crystal & symmetry & theory & result \\
\hline
C$_4$H$_4$MnF$_8$O$_2$ & No. 4 & ML-HSE06 & electronic dielectric constant 2.01 \\
Ba3CdPu2O9 & P-3m1 & ML-HSE06 & electronic dielectric constant 4.49 \\
SiAs$_2$Se$_5$ & No. 11 & ML-r2SCAN & high-frequency dielectric constant ε$_∞$ (r2SCAN) 7.59 \\
AlSiS & R-3m & ML-r²SCAN and r²SCAN+rVV10 & electronic dielectric constant 6.65 \\
NaNbN2 & R-3m & ML-r2SCAN & high-frequency dielectric constant ε$_∞$ (r2SCAN) 8.7 \\
Ti2Pd3F20 & P3121 & ML-r²SCAN and r²SCAN+rVV10 & electronic dielectric constant 3.28 \\
BiAsS$_3$ & No. 3 & ML-HSE06 & electronic dielectric constant 8.3 \\
ZnVAs$_2$O$_7$ & No. 14 & ML-HSE06 & electronic dielectric constant 3.62 \\
Ba4Sr2Hf3S6O6 & Pnma & ML-r2SCAN & high-frequency dielectric constant ε$_∞$ (r2SCAN) 4.67 \\
NaGaSiO4 & P63 & ML-HSE06 & electronic dielectric constant 2.46 \\
K$_4$CdSbP & No. 160 & ML-r²SCAN and r²SCAN+rVV10 & electronic dielectric constant 5.10 \\
BaVGe$_2$O$_7$ & No. 63 & ML-HSE06 & electronic dielectric constant 3.35 \\
Rb$_2$MgGa$_2$Si$_2$Cl$_{10}$ & No. 2 & ML-r2SCAN & high-frequency dielectric constant ε$_∞$ (r2SCAN) 3.06 \\
LiBaCeTe$_3$ & No. 63 & ML-HSE06, on the structure from r²SCAN+rVV10 & optical dielectric constant ε$_∞$ calculated with HSE06 5.98 \\
Rb$_2$ZrBi$_2$ & No. 72 & ML-HSE06 & electronic dielectric constant 7.47 \\
Na$_3$BAs$_2$ & No. 15 & ML-r²SCAN and r²SCAN+rVV10 & electronic dielectric constant 5.42 \\
Gd$_2$ZnTi$_3$O$_{10}$ & No. 119 & ML-r2SCAN & electronic dielectric constant 5.04 \\
KPuV2O8 & C2/m & ML-r²SCAN+U & electronic dielectric constant 3.78 \\
SrMn(TiO$_3$)$_2$ & No. 8 & ML-HSE06, on the structure from r²SCAN+U & electronic dielectric constant 4.84 \\
ordered K$_2$Sr$_{0.5}$Ca$_{0.5}$Cl$_2$F$_2$ & No. 63 & ML-r2SCAN & high-frequency dielectric constant ε$_∞$ (r2SCAN) 2.28 \\
Ba2MgUS6 & P21/c & ML-HSE06 & electronic dielectric constant 5.97 \\
ordered CdSe$_{0.25}$S$_{0.75}$ & No. 31 & ML-r²SCAN and r²SCAN+rVV10 & electronic dielectric constant 5.63 \\
ScCrF5 & P-1 & ML-HSE06 & electronic dielectric constant 2.16 \\
Cs$_2$PbBr$_6$ & No. 225 & ML-HSE06 & electronic dielectric constant 3.79 \\